About these data: all values are estimated by a machine-learned model of the named method and are neither calculated nor measured. Some random noise has been added.

Question: For SiGe (F-43m) containing a single Pt atom replacing Ge and the Zr_i defect as nearest neighbours (remark: all defects neutral), what is the defect-defect binding energy in surrogate HSE06? Answer: about 1.8 eV.
For one Pd atom in an interstitial position immediately neighbouring a single Au atom replacing Ge in germanium, we find the surrogate HSE06 pair binding energy (energy of the isolated neutral defects minus that of the neutral pair) to be about 1.2 eV.
System: the first-neighbour pair formed by one Zn atom in place of a host Ge atom and a single Mg atom replacing Ge in SiGe; functional: surrogate HSE06; neutral-state binding energy: about 0.5 eV.
Note that the surrogate HSE06 interstitial-to-cluster binding energy for the complex formed when the Ni_i defect joins a single CV defect in Ge (remark: all defects neutral) is about 3.38 eV.
What does surrogate HSE06 give for the binding energy (energy released when two neutral defects form a neutral pair) of SiGe, ordered as zinc blende (the real alloy is random) with La on the Si sublattice sitting right next to the Mn interstitial? 1.5 eV.
With exchange and correlation described by surrogate HSE06, the defect-pair binding energy (all species neutral, positive for attraction) for one C atom in an interstitial position immediately neighbouring Fe on a host lattice site in silicon is about 1.9 eV.
Entry for a complex of one vacancy and one Si and two N on adjoining lattice sites in germanium (remark: all defects neutral): surrogate HSE06 cumulative binding energy = 3.03 eV.
We report the surrogate HSE06 binding energy for a defect pair in germanium with an extra N atom between lattice sites next to Ni at an interstitial site (remark: all defects neutral) as 1.9 eV.
Checked the surrogate HSE06 pair binding energy for SiGe containing N substituting for Ge and C occupying one Ge site as nearest neighbours (remark: all defects neutral) and got 0.6 eV.
The table lists the surrogate HSE06 binding energy (neutral pair relative to its separate neutral parts, positive if bound) for substitutional Sn on the Ge site and an extra Cu atom between lattice sites side by side in SiGe, ordered as zinc blende (the real alloy is random) as about 0.21 eV.
The surrogate HSE06 number for the binding energy of silicon containing the Ge_Si substitutional defect and the Mg-on-Si substitution as nearest neighbours (remark: all defects neutral) is 0.06 eV.
Within surrogate HSE06, the defect-defect binding energy for substitutional Mo paired with one Fe atom in an interstitial position at nearest-neighbour distance in germanium (remark: all defects neutral) comes to 2.07 eV.
As for the first-neighbour pair formed by a single Li interstitial and an extra W atom between lattice sites in silicon, the defect-pair binding energy (all species neutral, positive for attraction) with surrogate HSE06 comes out at 0.4 eV.
